Values estimated by a neural network for materials that may not exist (not calculations).

crystal, symmetry, theory, low-frequency dielectric constant
Bi2Ti3O9, P3c1, ML-r²SCAN, 78
LiPuHfS4, Imma, ML-r2SCANh, 16.8
Fr3Rb3Fe4F18, "Immm, #71", ML-r2SCAN+U and HSE06, 8.0
Co3Te2WO11, "P21/m, #11", ML-r2SCAN+U and HSE06, 12.4
AgZrF5, P-1, ML-PBE0, 9.2
C12H24S4, "P21, #4", ML-r2SCAN and r2SCAN+rVV10, 3.62
La2Mo2O9 (lanthanum dimolybdate), "R3, #146", ML-r2SCAN+U, 25.1
CuBi2PtAuO7, "Cm, #8", ML-r²SCAN, 28.0
Li3Mn2TaO6, "Fddd, #70", ML-r2SCAN+U and HSE06, 27.1
Tl4SiO4 (thallium(I) orthosilicate), "P-1, #2", ML-r2SCAN and r2SCAN+rVV10, 18.5
AlN(BO3)2, "R-3, #148", ML-r2SCAN+U and HSE06, 7.1
Rb2BF5, "Pnma, #62", ML-r²SCAN, 5.13
MgCrTi(PO4)3, "R3c, #161", ML-r2SCAN+U and HSE06, 9.2
Na2TlYF8, "Pmmm, #47", ML-r²SCAN, 9.0
C14H10CdN6S2, "R3c, #161", ML-r2SCAN and r2SCAN+rVV10, 4.17
Li4CuPtS4, C2/m, ML-HSEsol, 10.8